Calculated results with some random noise added

{"formula": "HfSiO4", "sg": "I41/amd", "case": "B on Si's site next to interstitial H", "xc": "approximate HSE06", "+1/0 thermodynamic level below the CBM [eV]": 6.61}
{"formula": "α-quartz SiO2", "case": "vacancy of O next to a vacancy of O", "xc": "approximate HSE06", "remark": "at or just beyond a band edge in HSE06", "-1/-2 transition level relative to the CBM (downward) [eV]": -0.02}
{"formula": "α-Al2O3", "case": "interstitial hydrogen beside gallium at an aluminum site", "xc": "approximate HSE06", "remark": "some electrons of Ga_Al–H_i(-2) may be the host's own; Ga_Al–H_i(-3) has rearranged away from the named sites; some electrons of Ga_Al–H_i(-3) may be the host's own", "transition level below conduction band (-2/-3) [eV]": 0.22}
{"formula": "3C-SiC", "case": "vacant Si site next to a vacancy left by a missing Si atom", "xc": "approximate HSE06", "remark": "v_Si–v_Si(0) can rearrange into a lower defect; v_Si–v_Si(-2) can rearrange into a lower defect", "transition level below conduction band (0/-2) [eV]": 0.3}